{"compound": "CsScPSe3", "space_group": "Fddd", "system": "(001) surface", "method": "ML-r²SCAN", "surface energy [J/m²]": 0.15}
{"compound": "Bi0.5Y0.5ScO3/KTaO3, coherently strained to (001)-oriented SrTiO3", "method": "an ML model of a dielectric-dependent hybrid with spin–orbit coupling", "remark": "this method failed a lab check", "valence band offset ΔE_v (positive if lower in KTaO3) [eV]": 1.19}
{"compound": "amorphous Lu60Zr40 oxynitride with 50% N", "method": "ML-r²SCAN", "remark": "a learned potential made the glass", "zero-frequency dielectric constant": 22.4}
{"compound": "NiSn4P2", "space_group": "Pmc21", "method": "ML-r2SCAN+rVV10", "Drude plasma frequency [eV]": 3.29}
{"compound": "intermetallic Hf3Pt2Zn3", "space_group": "P-62m", "method": "ML-r²SCAN", "estimated energy gap [eV]": 0.00}
{"compound": "Pnma Co2Si(100)/P212121 BaSiO3(001) stack", "method": "ML-r2SCAN+rVV10 with HSE06 band edges", "remark": "this method failed a lab check", "electron barrier height [eV]": 2.03}
{"compound": "Sr3Sc3Mo2O11", "space_group": "I4/mmm", "system": "O migration by the vacancy mechanism, path: the easiest", "method": "ML-r2SCAN on a learned potential's paths", "E_m [eV]": 0.97}
{"compound": "pyrochlore Lu2Sn2O7", "system": "Ce-for-Lu substitution, growth conditions giving the lowest defect formation energy", "method": "ML-r2SCAN with HSE06 band edges", "remark": "further charges may be stable", "defect formation energy at mid-gap [eV]": -0.20}
{"compound": "V2Sr5Ge", "space_group": "Pbam", "method": "ML-r²SCAN", "estimated energy gap [eV]": 0.00}
{"compound": "P-31c Ti6O(0001)/P21/m PbTi3O7(001) junction", "method": "ML-r2SCAN+rVV10", "remark": "this method failed a lab check", "interface separation energy [J/m²]": 3.43}
{"compound": "magnesium fluoride (MgF2)", "space_group": "P-62m", "system": "(10-10) slab", "method": "ML-r²SCAN", "surface energy [J/m²]": 0.71}
{"compound": "LaSc0.25Al0.75O3/AgNb0.75Ta0.25O3, coherently strained to (001)-oriented NdGaO3", "method": "an ML model of a dielectric-dependent hybrid with spin–orbit coupling", "remark": "this method failed a lab check", "valence band offset ΔE_v (positive if lower in AgTa0.25Nb0.75O3) [eV]": -0.97}
{"compound": "Zr2Ag3In3", "space_group": "Pmmm", "system": "(011) surface", "method": "ML-r²SCAN", "workfunction [eV]": 4.15}
{"compound": "CsGaUSe3", "space_group": "Cmcm", "method": "ML-r2SCAN+rVV10 and HSE06", "static ε_r": 11.6}
{"compound": "SnSb2Te3", "space_group": "P3m1", "method": "ML-r²SCAN", "modulus of elasticity in shear [GPa]": 15.7}
{"compound": "Ti3Fe17GeN3", "space_group": "P-62m", "system": "neutral N vacancy, N-rich regime", "method": "ML-r²SCAN", "E_f [eV]": 1.49}
{"compound": "amorphous Si43La30Al20Ta7 oxide", "method": "ML-HSE", "remark": "a learned potential made the glass", "estimated electronic band gap taking tail states into account [eV]": 5.61}
{"compound": "Gd4Al9SiIr3Ru5", "space_group": "P4mm", "method": "ML-r²SCAN", "estimated energy gap [eV]": 0.00}
{"compound": "NaNbO3/SrSnO3 on Ba0.5Sr0.5HfO3(001)", "method": "an ML model of a dielectric-dependent hybrid with spin–orbit coupling", "remark": "this method failed a lab check", "conduction band offset ΔE_c (positive if lower in NaNbO3) [eV]": 0.32}
{"compound": "BaAg2Te2", "space_group": "P-3m1", "method": "ML-HSE", "estimated energy gap [eV]": 1.77}
{"compound": "Ta-terminated TaB2(0001) (aluminium diboride type) with a Pb(111) overlayer", "method": "ML-r2SCAN+rVV10", "remark": "this method failed a lab check", "work of interfacial separation per unit area [J/m²]": 2.72}
{"compound": "PrZrCl7", "space_group": "C2/m", "method": "ML-r2SCAN+rVV10", "effective hole mass [m₀]": 3.8}
{"compound": "YSbO4", "space_group": "C2", "method": "ML-HSE", "optical permittivity ε_opt": 3.84}
{"compound": "CuBi4AlSe8", "space_group": "P-42m", "system": "(001) surface, from the bulk band edges", "method": "ML-r2SCAN+rVV10", "ionization energy [eV]": 5.30}
{"compound": "Im-3m Na(100)/Pn-3m Ag2O(110) junction", "method": "ML-r2SCAN+rVV10", "remark": "this method failed a lab check", "interface separation energy [J/m²]": 2.09}
{"compound": "Ni4Sn3O2F11", "space_group": "P3121", "method": "ML-HSE", "estimated energy gap [eV]": 1.86}
{"compound": "interface between Zr2Rh and AlAs(110)", "method": "ML-r2SCAN with HSE06 band edges", "remark": "this method failed a lab check", "electron barrier height [eV]": 0.62}
{"compound": "LiGaO2(100) (β-NaFeO2 type) with an Au(001) overlayer", "method": "ML-r2SCAN+rVV10 with HSE06 band edges", "electron barrier height [eV]": 2.34}
{"compound": "Hf5Ga3 on Si(110), with segregated Y", "method": "ML-r2SCAN with HSE06 band edges", "remark": "this method failed a lab check", "electron barrier height [eV]": 0.30}
{"compound": "HfTi4Ir5", "space_group": "P4/mmm", "method": "ML-GGA-PBEsol", "modulus of elasticity in shear [GPa]": 90}
{"compound": "thorium hafnium tin oxide (ThHf2SnO8)", "space_group": "C2/m", "method": "ML-HSE", "optical permittivity ε_opt": 4.01}
{"compound": "TaCu3GeBi2Se8", "space_group": "P-43m", "method": "ML-r2SCAN+rVV10", "effective hole mass [m₀]": 1.28}